According to ML-LDA, Re8Al7Si9 [P4mm] has a shear modulus of 174 GPa.
At the ML-PBEsol level, Ca2NiSn [Cmcm] shows a shear modulus of 21 GPa.
According to ML-r2SCAN+rVV10, Y4BiSb2 [I-42d] has a shear modulus of 34 GPa.
At the ML-r2SCAN+rVV10 level, Ni7Si3 [C2/m] shows a shear modulus of 78 GPa.
At the ML-r²SCAN level, La8Bi5Te [I-4] shows a shear modulus of 25 GPa.
At the ML-r2SCAN+U level, Ni4Sb4PtAu3N24 [Cmmm] shows a shear modulus of 54 GPa.
According to ML-r2SCAN+rVV10, NdTa2O6F [Imma] has a shear modulus of 101 GPa.
At the ML-r²SCAN level, YRhB4 [Pbam] shows a shear modulus of 159 GPa.